## Ga$_{0.25}$Al$_{0.75}$As/ZnTe$_{0.25}$Se$_{0.75}$ heterostructure grown on GaAs(001)
ML-HSE06+SOC results
remark: this method failed a lab check
VBO (first layer − the second layer): 0.10 eV

## Si$_{0.53125}$Ge$_{0.34375}$Sn$_{0.125}$/AlP$_{0.4375}$As$_{0.5625}$ heterostructure grown on GaAs(001)
ML-HSE06+SOC results
remark: this method failed a lab check
VBO (first layer − the second layer): 1.07 eV

## In0.125Al0.125Ga0.75As0.375Sb0.625/Al0.1875Ga0.8125As on GaAs(001)
ML-HSE06+SOC results
remark: this method failed a lab check
VBO (first layer − the second layer): 0.92 eV

## Ga$_{0.625}$In$_{0.375}$As/Ga$_{0.5}$In$_{0.5}$As heterostructure grown on In$_{0.1875}$Al$_{0.125}$Ga$_{0.6875}$As(110)
ML-HSE06+SOC results
remark: this method failed a lab check
VBO (first layer − the second layer): -0.04 eV

## InP/Sn$_{0.09375}$Si$_{0.90625}$ heterostructure grown on Si(001)
ML-HSE06+SOC results
remark: this method failed a lab check
VBO (first layer − the second layer): -0.17 eV

## In0.9375Al0.0625As/AlAs0.25Sb0.75 on AlP0.3125Sb0.6875(001)
ML-HSE06+SOC results
remark: this method failed a lab check
VBO (first layer − the second layer): -0.14 eV

## Ga$_{0.3125}$In$_{0.6875}$As/AlSb$_{0.1875}$P$_{0.8125}$ heterostructure grown on InP(001)
ML-HSE06+SOC results
remark: this method failed a lab check
VBO (first layer − the second layer): 0.30 eV

## InP$_{0.625}$As$_{0.375}$/In$_{0.5625}$Ga$_{0.4375}$As$_{0.8125}$Sb$_{0.1875}$ heterostructure grown on InP(110)
ML-HSE06+SOC results
remark: this method failed a lab check
VBO (first layer − the second layer): -0.47 eV

## AlSb$_{0.6875}$As$_{0.3125}$/In$_{0.9375}$Ga$_{0.0625}$As$_{0.8125}$P$_{0.1875}$ heterostructure grown on In$_{0.375}$Al$_{0.625}$As(110)
ML-HSE06+SOC results
remark: this method failed a lab check
VBO (first layer − the second layer): 0.15 eV

## Al$_{0.75}$Ga$_{0.25}$As$_{0.5625}$Sb$_{0.4375}$/InSb heterostructure grown on In$_{0.625}$Al$_{0.375}$As(001)
ML-HSE06+SOC results
remark: this method failed a lab check
VBO (first layer − the second layer): -1.07 eV

## In$_{0.4375}$Al$_{0.1875}$Ga$_{0.375}$P/Ga$_{0.0625}$Al$_{0.9375}$Sb heterostructure grown on GaAs(001)
ML-HSE06+SOC results
remark: this method failed a lab check
VBO (first layer − the second layer): -1.30 eV

## InP/In0.1875Al0.75Ga0.0625As0.9375Sb0.0625 on In0.15Ga0.85As(001)
ML-HSE06+SOC results
remark: this method failed a lab check
VBO (first layer − the second layer): -0.11 eV

## In0.375Al0.5Ga0.125As0.5625P0.4375/In0.5625Al0.4375P on GaAs(001)
ML-HSE06+SOC results
remark: this method failed a lab check
VBO (first layer − the second layer): 0.32 eV

## In$_{0.4375}$Al$_{0.5625}$As$_{0.25}$Sb$_{0.75}$/Al$_{0.6875}$Ga$_{0.3125}$As$_{0.6875}$Sb$_{0.3125}$ heterostructure grown on GaAs(110)
ML-HSE06+SOC results
remark: this method failed a lab check
VBO (first layer − the second layer): 0.72 eV

## Ga$_{0.25}$Al$_{0.75}$P/AlP$_{0.0625}$As$_{0.9375}$ heterostructure grown on GaAs(001)
ML-HSE06+SOC results
remark: this method failed a lab check
VBO (first layer − the second layer): -0.16 eV

## In$_{0.25}$Ga$_{0.75}$As$_{0.75}$Sb$_{0.25}$/In$_{0.125}$Ga$_{0.875}$As$_{0.8125}$Sb$_{0.1875}$ heterostructure grown on GaAs(001)
ML-HSE06+SOC results
remark: this method failed a lab check
VBO (first layer − the second layer): 0.14 eV